Estimated by a model fitted to DFT

{"compound": "ZrHfO₄", "space_group": "Pc, no. 7", "system": "(Fᵢ–La_{Zr}) defect complex, alloy with ordered site occupancy", "method": "ML-HSE06", "binding energy (positive if they attract) (La_Zr(0) + F_i(0) → La_Zr–F_i(0)) [eV]": 1.51}
{"compound": "diamond (C)", "system": "(Kᵢ–N_{C}) defect complex", "method": "ML-predicted HSE06", "binding energy (positive if they attract) (N_C(+1) + K_i(+1) → N_C–K_i(+2)) [eV]": -1.07}
{"compound": "α-SnO", "space_group": "P4/nmm", "system": "Na on Sn's site next to interstitial Sn", "method": "estimated HSE06", "binding energy (positive if they attract) (Na_Sn(-1) + Sn_i(+2) → Na_Sn–Sn_i(+1)) [eV]": 1}
{"compound": "alpha-Al2O3", "space_group": "R-3c", "system": "interstitial C next to interstitial Cu", "method": "ML-HSE06", "binding energy (positive if they attract) (C_i(+1) + Cu_i(+1) → C_i–Cu_i(+2)) [eV]": 0.29}
{"compound": "HfO₂", "space_group": "Pca2₁, no. 29", "system": "(Oᵢ–Te_{O}) defect complex", "method": "ML-HSE06", "binding energy (positive if they attract) (between neutral defects) [eV]": 1.62}
{"compound": "Si2N2O", "space_group": "Cmc21", "system": "Hf on Si's site next to P on Si's site", "method": "ML-estimated HSE06", "binding energy (positive if they attract) (Hf_Si(0) + P_Si(-1) → Hf_Si–P_Si(-1)) [eV]": 1.05}
{"compound": "molybdenite (MoS₂)", "space_group": "P6₃/mmc, no. 194", "system": "(Crᵢ–Ta_{Mo}) defect complex", "method": "estimated HSE06", "binding energy (positive if they attract) (Fermi level at mid-gap) [eV]": 1.01}
{"compound": "wurtzite GaN", "space_group": "P6₃mc, no. 186", "system": "(Feᵢ–As_{N}) defect complex", "method": "surrogate HSE06", "binding energy (positive if they attract) (between neutral defects) [eV]": 0.25}
{"compound": "BN", "space_group": "F-43m", "system": "Nb on B's site next to S on N's site", "method": "estimated HSE06", "binding energy (positive if they attract) (Fermi level at mid-gap) [eV]": -0.43}
{"compound": "wurtzite BeO", "space_group": "P63mc", "system": "C on O's site next to interstitial Na", "method": "ML-HSE06", "binding energy (positive if they attract) (between neutral defects) [eV]": 6.05}
{"compound": "diamond cubic Si", "system": "(Mnᵢ–Bi_{Si}) defect complex", "method": "ML-estimated HSE06", "binding energy (positive if they attract) (between neutral defects) [eV]": 0.44}
{"compound": "zinc-blende ZnS", "space_group": "F4̄3m, no. 216", "system": "(Te_{S}–Mg_{Zn}) defect complex", "method": "estimated HSE06", "binding energy (positive if they attract) (Fermi level at mid-gap) [eV]": 0.02}
{"compound": "wurtzite ZnO", "system": "(Zn_{O}–Sn_{Zn}) defect complex", "method": "ML-estimated HSE06", "binding energy (positive if they attract) (Sn_Zn(+2) + Zn_O(+4) → Sn_Zn–Zn_O(+6)) [eV]": -2.5}
{"compound": "ZnGaInO₄", "space_group": "P2/m, no. 10", "system": "(W_{In}–La_{Zn}) defect complex, alloy with ordered site occupancy", "method": "ML-predicted HSE06", "binding energy (positive if they attract) (La_Zn(+1) + W_In(+1) → La_Zn–W_In(+2)) [eV]": -0.15}
{"compound": "tungstenite (WS₂)", "space_group": "P6₃/mmc, no. 194", "system": "(Naᵢ–Sc_{W}) defect complex", "method": "ML-estimated HSE06", "binding energy (positive if they attract) (Sc_W(-2) + Na_i(+1) → Sc_W–Na_i(-1)) [eV]": 0.97}
{"compound": "alpha-CaF₂", "system": "(Fᵢ–Se_{F}) defect complex", "method": "ML-estimated HSE06", "binding energy (positive if they attract) (Se_F(+2) + F_i(-1) → Se_F–F_i(+1)) [eV]": 2.77}
{"compound": "zinc-blende InP", "space_group": "F-43m", "system": "F on P's site next to interstitial vanadium (V, which isn't a vacancy)", "method": "ML-estimated HSE06", "binding energy (positive if they attract) (F_P(+1) + vanadium_i(+1) → F_P–vanadium_i(+2)) [eV]": 0.61}
{"compound": "C-type Y₂O₃", "system": "(Cl_{O}–Cl_{O}) defect complex", "method": "ML-predicted HSE06", "binding energy (positive if they attract) (Cl_O(0) + Cl_O(+1) → Cl_O–Cl_O(+1)) [eV]": 0.36}
{"compound": "monoclinic ZrO₂", "system": "vanadium interstitial defect paired with a native O interstitial", "method": "ML-estimated HSE06", "binding energy (positive if they attract) (between neutral defects) [eV]": 3.63}
{"compound": "zinc-blende ZnTe", "system": "(Nᵢ–Re_{Zn}) defect complex", "method": "surrogate HSE06", "binding energy (positive if they attract) (Re_Zn(0) + N_i(-1) → Re_Zn–N_i(-1)) [eV]": 0.41}
{"compound": "tetragonal TiSrO₃", "space_group": "I4/mcm, no. 140", "system": "(Mnᵢ–Coᵢ) defect complex", "method": "ML-estimated HSE06", "binding energy (positive if they attract) (Co_i(+2) + Mn_i(+2) → Co_i–Mn_i(+4)) [eV]": -0.02}
{"compound": "monoclinic Ga₂O₃", "system": "(Cuᵢ–Hf_{Ga}) defect complex", "method": "surrogate HSE06", "binding energy (positive if they attract) (Fermi level at the conduction band's bottom) [eV]": 0.86}
{"compound": "alpha-quartz SiO₂", "system": "(S_{O}–Ag_{Si}) defect complex", "method": "ML-predicted HSE06", "binding energy (positive if they attract) (Fermi level at the conduction band's bottom) [eV]": 1.09}
{"compound": "zinc-blende GaAs", "system": "(N_{As}–Ca_{Ga}) defect complex", "method": "estimated HSE06", "binding energy (positive if they attract) (Fermi level at the valence band's top) [eV]": 0.89}